Approximate values: calculated results with some random noise added.

At the approximate DFT-HSE06 level, the transition level ε(1+/0) measured from the VBM for Ca on Zr's site next to Ca on Zr's site in monoclinic ZrO2 (P21/c) (remark: the host may rearrange around Ca_Zr–Ca_Zr(+1); a lower state of Ca_Zr–Ca_Zr(+1) may be missing; the host may rearrange around Ca_Zr–Ca_Zr(0)) is 0.31 eV.
In this work, the transition level ε(2+/0) measured from the VBM for germanium on the yttrium site next to silicon on the yttrium site in C-type yttrium sesquioxide at the approximate PBE0 level is 3.35 eV.
For tin on the indium site next to a missing indium atom in bixbyite diindium trioxide (Ia-3), the E<sub>bind</sub> (positive means attraction) for neutral defects expected from approximate DFT-HSE06 is 1.1 eV.
Entry for Al for Ge in plane 5 (site 3, with 1 Ge and 3 Si as neighbours) at a contact of amorphous Ti0.50(Si,Ge)0.50 on Si0.5Ge0.5, sample 4: approximate r2SCAN (VASP, relaxed, k points: 4) ΔE<sub>seg</sub> (bulk reference) = -0.25 eV.
Here the solute–vacancy binding energy E<sub>b</sub> (E<sub>b</sub> > 0 for attraction) for the germanium–vacancy pair moving on the ruthenium sublattice in elemental ruthenium is given by approximate DFT-r2SCAN as 0.51 eV.
Next is Al substituting for Ge in the film of an amorphous Ti<sub>0.50</sub>(Si,Ge)0.50 contact on Si<sub>0.5</sub>Ge<sub>0.5</sub> (site 1, 5 Ti and 1 Ge neighbors, sample 13), where approximate r2SCAN (VASP, unrelaxed, k points: 4) puts the change in electron Schottky barrier height at 0.06 eV.
Modelling substitutional B on Ge or Si sites at the Si<sub>0.75</sub>Ge<sub>0.25</sub>/Si(110) interface (1.19·10¹⁴ at./cm²) (remark: the alloy is an ordered stand-in) with approximate DFT-HSE06, one finds that the segregation energy from bulk Si is -0.1 eV.
When a Σ5(210) grain boundary in Ir with P in hole 1 and B in hole 2, in a 2-fold cell is treated with approximate r2SCAN (VASP, on a learned potential's structure, coarse mesh), the grain boundary segregation energy per defect is -2.0 eV.
